Compound, Space group, Case, Functional, Result
ThMnSi, Pnma, -, ML-r2SCAN, energy by which FM order is favored over the best competing order -93 meV per magnetic atom
Gd3AlC, Cmcm, -, ML-r2SCAN, mean sound velocity vm 2.7 km s⁻¹
NaAl(NH2)4, P-31m, -, ML-r2SCAN with spin–orbit coupling, spin splitting ΔCB 0 meV
Ag2InScS4, I-4, -, "ML-r2SCANh, of the electrons alone, at long wavelengths", n_max − n_min 0.03
AuCOCl, Cmcm, -, ML-r2SCAN+rVV10, predicted Eg^SOC 2.2 eV
fcc Au(111)/tetragonal Cu2ZnGeS4(110) interface, -, -, ML-r2SCAN+rVV10, interfacial dipole shift 0.0 eV
NbZn7, Fm-3m, -, ML-r2SCAN, mean sound velocity vm 2.5 km s⁻¹
Fr2PbO2, P-1, at 300 K, ML-r2SCAN, median relaxation time of heat-carrying phonons 9 ps